Surrogate-model predictions

ML-predicted r2SCAN+rVV10 predicts that Ba₃In₂O₆(001) with a ZrC(100) overlayer (remark: this method failed a lab check: work of separation) has a work of separation per unit area of 0.96 J m⁻².
ML-predicted r2SCAN+rVV10 predicts that Fd-3m C(100) on P4/nmm BiOCl(001) has a work of separation per unit area of 0.44 J m⁻².
ML-predicted r2SCAN+rVV10 gives K₂O(111) with an In(101) overlayer (remark: this method failed a lab check: work of separation) a work of separation per unit area of 0.4 J m⁻².
ML-predicted r2SCAN+rVV10 gives Fm-3m Th(111) on I-4 Ni3P(110) a work of separation per unit area of 3.28 J m⁻².